ML-r²SCAN gives Mg3Si4Sb2 in C2/m an estimated electronic band gap E_g with SOC included of 0.0 eV.

ML-r²SCAN predicts that Al3Cu2Mg4 in Imm2, No. 44 has an imaginary part of the dielectric function at 633 nm of 27.